Approximate values from a learned model for materials that may not exist (not calculations)

Q: What does ML-r²SCAN give for Mn3Nb on amorphous SiO2 (remark: a learned potential made the glass)?
A: The W_sep (unrelaxed) is 1.7 J m⁻².

Q: What does ML-r2SCAN+rVV10 with HSE06 band edges give for the rutile-type GeO2(100)–V(110) interface?
A: The electron barrier height is 0.1 eV.

Task: estimate the ML-r²SCAN result for amorphous Ga59Zn29Hf12 oxide (remark: a learned potential made the glass).
Answer: low-frequency dielectric constant 13

Q: What does ML-r2SCAN+rVV10 give for Nb2SiTe4 [Amm2]?
A: The K0 is 41 GPa.

Task: estimate the ML-r²SCAN result for Y4Sc12Zn4Ag9Rh3 [P4/nmm].
Answer: rigidity modulus 34 GPa

Task: estimate the ML model of a dielectric-dependent hybrid+SOC result for the β-(AlxGa1−x)2O3 (x = 0.75)–β-(AlxGa1−x)2O3 (x = 0.625) heterointerface, coherently strained to (−201)-oriented β-In0.25Ga1.75O3 (remark: this method failed a lab check).
Answer: CBO (β-Al1.25Ga0.75O3 − β-Al1.5Ga0.5O3) -0.2 eV

Task: estimate the ML-r2SCAN+U result for LaPVO6 [C2].
Answer: effective mass of electrons 13 mₑ

Q: What does ML-r²SCAN give for HfO2 with a Ti3Al overlayer, with 2 interfacial O atoms per nm² (remark: a learned potential made the glass)?
A: The W_sep (unrelaxed) is 3.8 J m⁻².

Task: estimate the ML-r2SCAN with HSE06 band edges result for a Cd vacancy in CdBe2S3 [Cc] (in the growth that favours it most) (remark: further charges may be stable).
Answer: defect formation energy with EF halfway between the VBM and CBM 0.8 eV

Task: estimate the ML-r²SCAN result for the HgBaTeF(101) surface [P21/m].
Answer: ionization potential 4.3 eV

Q: What does ML-r2SCAN+rVV10 give for the Ba2W2C5(110) surface [C2/m]?
A: The surface energy per unit area is 0.9 J m⁻².

Task: estimate the ML-r2SCAN+rVV10 result for the Pd-terminated PdCoO2(0001)–CuAu(101) interface (remark: this method failed a lab check).
Answer: separation work 3.7 J m⁻²

Q: What does ML-r²SCAN give for the Y4AgHg3(101) surface [I4/mmm]?
A: The surface energy per unit area is 1.2 J m⁻².

Q: What does ML-r2SCAN+rVV10 give for the (103) surface of CaCuBeSiSe4 [I-4]?
A: The surface energy per unit area is 0.4 J m⁻².

Task: estimate the ML-r2SCAN with HSE06 band edges result for a F-for-S substitution in CdBeS2 [Pna21] (remark: further charges may be stable).
Answer: trap level Et − Ev (+/0) 2.7 eV

Task: estimate the ML-r²SCAN result for HfO2 with a largely disordered ZnZr overlayer, with 4.5 interfacial O atoms per nm² (remark: a learned potential made the glass).
Answer: W_sep (unrelaxed) 3.8 J m⁻²

Task: estimate the ML-r²SCAN result for YTiGa3Co3Pd5 [P4/mmm].
Answer: rigidity modulus 58 GPa

Task: estimate the ML-r2SCAN+rVV10 with HSE06 band edges result for a Zn vacancy in Zn3BeTe4 [I-42m] (in the growth that favours it most) (remark: further charges may be stable).
Answer: defect formation energy with EF halfway between the VBM and CBM -0.1 eV

Task: estimate the ML-r²SCAN result for Sr2MgAl6O12 [I4/mmm].
Answer: effective mass of electrons 0.4 mₑ

Task: estimate the ML model of a dielectric-dependent hybrid+SOC result for the BaxSr1−xTiO3 (x = 0.5)–BaHfxSn1−xO3 (x = 0.75) heterointerface, coherently strained to (001)-oriented PbSnO3 (remark: this method failed a lab check).
Answer: CBO (BaHf0.75Sn0.25O3 − Ba0.5Sr0.5TiO3) 2.4 eV

Task: estimate the ML-r2SCAN+rVV10 result for InTe3 [Cmcm].
Answer: K0 39 GPa

Task: estimate the ML-r²SCAN result for the Cd2SeTe(001)–Y2In interface.
Answer: interfacial energy -1.8 J m⁻²

Task: estimate the ML-r2SCAN+rVV10 result for Gd2O3(110) (Ia-3) covered by Cu3Au(100) (Pm-3m) (remark: this method failed a lab check).
Answer: ideal work of separation (W_sep) 1.4 J m⁻²

Task: estimate the ML-r2SCAN+rVV10 result for Ag22Sn9Ge9Te60 glass (at.%) (remark: a learned potential made the glass).
Answer: energy of formation ΔEf 0.0 eV atom⁻¹